- NaCaUCl6 (P-31c): ML-r2SCAN+U+rVV10 shifted to the HSE06 gap V-number 22.7
- Sr2CoAlO5 (I4/mcm, #140): ML-r2SCAN shifted to the HSE06 gap V-number 9.6
- K2BaSnS4 (I-42m, #121): ML-r2SCAN+rVV10 shifted to the HSE06 gap V-number 17.5
- BaMoO4 (P2_1/c, #14): ML-r2SCAN shifted to the HSE06 gap V-number 34.7
- N19H20O4 (P1, #1): ML-r2SCAN+rVV10 shifted to the HSE06 gap V-number 22.3
- Co3Rh4(PO4)6 (P-1, #2): ML-r2SCAN+U shifted to the HSE06 gap V-number 16.8
- CaAu2(CN)4 (P6_222, #180): ML-r2SCAN shifted to the HSE06 gap V-number 11.6
- KBeBiCl6 (P312, #149): ML-r2SCAN+rVV10 shifted to the HSE06 gap V-number 23.5
- Sr2P2Se6 (P21/c): ML-r2SCAN+rVV10 shifted to the HSE06 gap V-number 11.5
- C4H4OGe2S (P-1, #2): ML-r2SCAN+rVV10 shifted to the HSE06 gap V-number 20.3
- RbY(CO3)2 (C2/c, #15): ML-r2SCAN shifted to the HSE06 gap V-number 61.2
- Fr3TlIn2Fe2SbBr14 (P4mm, #99): ML-r2SCAN+U+rVV10 with independent particles and r2SCAN+U+rVV10's gap V-number 9.8
- C6H6Br2KNO3S (P2_1/c, #14): ML-r2SCAN+rVV10 shifted to the HSE06 gap V-number 26.3
- Ba3Y2Te5Cl2 (I4/mmm, #139): ML-r2SCAN shifted to the HSE06 gap V-number 8.6
- Ca2PdSnO6 (P21/c): ML-r2SCAN shifted to the HSE06 gap V-number 7.8
- Ce6InSn3Br25Cl2 (P2_12_12_1, #19): ML-r2SCAN+rVV10 shifted to the HSE06 gap V-number 25.5